Within ML-DFT-r2SCAN, Sr3Sc13Re3Pt15 in C2/m, #12 is found to have a Fermi-level spin polarization of 0 %.
Within ML-DFT-r2SCAN, CaTm3Zn3Sn3Rh3 in P-62m, #189 is found to have an A_U of 0.38.